compound  space group  case  functional  remark  result
Na9SbBr12  Pmm2, No. 25  -  ML-r2SCAN+rVV10  -  electron effective mass 1.63 electron masses
K2Zn3S4  C2/c  -  ML-HSE06 hybrid DFT  -  predicted band gap 3.56 eV
Ba4PtO6  R-3c, No. 167  (11-20) surface, from the bulk band edges  ML-HSE06 hybrid DFT  -  ionization energy 3.55 eV
glassy W23.9Ti1.5O74.6  -  -  ML-r2SCAN+rVV10  a learned potential made the glass  Young's modulus 40.3 GPa